Machine-learning estimates, not calculations

Crystal & Theory & Remark & Work of separation [J/m²] \\
\hline
rhombohedral NaNO$_3$(10-14) with a cubic HfB$_{12}$(100) overlayer & ML-estimated r2SCAN+rVV10 & this method failed a lab check: work of separation & 0.82 \\
MgGa$_2$O$_4$(001)/Ti(0001) interface & ML-estimated r2SCAN+rVV10 & this method failed a lab check: a work of adhesion's change between two substrates & 2.59 \\